Estimates, from a fitted model

Columns: ML-estimated energy of formation [eV/atom]; ML-estimated thermal conductivity k [W/(m K)]; ML-estimated Debye temperature [K]
Ni$_{2}$C | 0.07 27 448
CdInCl$_{5}$ | -1.4 1.0 167
AgCs$_{2}$GdCl$_{6}$ | -2.2 0.52 165
ScI$_{3}$ | -1.4 1.2 134
Si6Br10O7 | -1.9 1.7 171
SiPd$_{3}$ | -0.62 10 320
NSi | -1.2 100 672
LuAu5 | -0.41 44 180
Ru$_{3}$B$_{2}$ | -0.26 24 509
YLiI$_{4}$ | -1.5 0.67 138
CI$_{2}$ | 0.46 2.9 119
La$_{0.2}$Ho$_{0.8}$ | -0.06 9 170
Fe$_{3}$Sc$_{2}$C | -0.41 5.7 468
FeLiS$_{2}$ | -0.9 7.7 294
CrAg$_{2}$S$_{4}$ | -0.35 1.0 186
NbAl$_{0.8}$Cu$_{1.2}$ | -0.27 18 381
Mg$_{3}$Er$_{3}$Sb$_{3}$P$_{2}$ | -1.0 1.9 270
Mn$_{2}$RbCl$_{5}$ | -1.8 1.2 192
LaKCs$_{2}$H$_{6}$ | -0.43 1.5 204
Sb3P5S | -0.09 2.6 248
CdHCl | -0.62 1.4 175
ZnTe$_{2}$ | -0.34 1.5 210
rhombohedral Ca$_{2}$O (#166) | -2.1 75 337
Y2Te3O12 | -2.0 4.0 441